Estimated by a model fitted to DFT

ML-HSE06 predicts that Cl on Se's site next to F on Se's site in cubic ZnSe has a binding energy for Cl_Se(+1) + F_Se(-1) → Cl_Se–F_Se(0) of 0.71 eV.

ML-HSE06 predicts that a vacancy left by a missing O atom immediately neighbouring Mn at an interstitial site in wurtzite ZnO has an association energy for v_O(+2) + Mn_i(+2) → v_O–Mn_i(+4) of -1.23 eV.

surrogate HSE06 gives Al on Hf's site next to Lu on Hf's site in HfO2 (space group Pca21) a pair binding energy for a Fermi level at mid-gap of -0.04 eV.

ML-predicted HSE06 gives a B_Ga substitution paired with a C_i interstitial in alpha-GaN a binding energy when E_F lies at the conduction band's bottom of 1.58 eV.

ML-predicted HSE06 gives a nearest-neighbor pair of a vacancy on the Mo site and Si substituting for Mo in 2H-MoS2 (space group P63/mmc) an equilibrium binding energy at the valence band's top of 1.18 eV.

ML-estimated HSE06 gives Sn on In's site next to interstitial K in bixbyite In2O3 (space group Ia-3) a reaction energy gain for Sn_In(+1) + K_i(+1) → Sn_In–K_i(+2) of -0.32 eV.

ML-predicted HSE06 predicts that one Ga atom in place of a host Si atom next to Cl at a site normally held by O in Si2N2O (space group Cmc21) has a complex binding energy, Cl_O(+1) + Ga_Si(0) → Cl_O–Ga_Si(+1) of 0.82 eV.

ML-predicted HSE06 predicts that P in place of one Se atom beside P on the Se site in 2H-WSe2 (space group P63/mmc) has a binding energy (positive if they attract) (Fermi level at the conduction band's bottom) of -0.25 eV.

ML-predicted HSE06 gives Cl on O's site next to La on Sc's site in bixbyite Sc2O3 an energy gain upon Cl_O(-1) + La_Sc(0) → Cl_O–La_Sc(-1) of 0.53 eV.

ML-HSE06 predicts that a complex of an extra O atom between lattice sites and Ag at a site normally held by Si at nearest-neighbour separation in α-quartz SiO2 has an equilibrium binding energy at the valence band's top of 1.73 eV.

surrogate HSE06 gives the nearest-neighbour pair of P on the Si sublattice and Cd substituting for Si in beta-Si3N4 a binding energy of the pair in charge state 0 of 1.03 eV.

estimated HSE06 predicts that N replacing a S atom beside a Ga_W substitution in bulk 2H-WS2 has a binding energy with the Fermi level at the conduction band's bottom of -1.35 eV.

ML-predicted HSE06 predicts that Nb at an Al site next to substitutional P on the O sublattice in θ-Al2O3 has an energy released by the reaction Nb_Al(+2) + P_O(-1) → Nb_Al–P_O(+1) of 2.34 eV.

estimated HSE06 gives Mn on the La site paired with a Si atom occupying a La site in hexagonal La2O3 a charge-neutral pair binding energy of 2.64 eV.

surrogate HSE06 gives a complex of Ti substituting for In and W substituting for In in InGaZnO4 (space group P2/m) (an ordered alloy) a binding energy with pair and constituents neutral of -0.22 eV.

surrogate HSE06 gives B on Si's site next to Fe on Si's site in SiGe, ordered as zinc blende (the real alloy is random) a binding energy (positive if they attract) (Fermi level at the valence band's top) of 0.3 eV.